Machine-learning estimates, not calculations

formula & symmetry & case & method & remark & (2-/3-) defect level above the top of the valence band [eV] \\
\hline
monoclinic HfO2 & P21/c & Sn on Hf's site next to interstitial Mn & ML-HSE06 & shallow levels aren't counted & 4.92 \\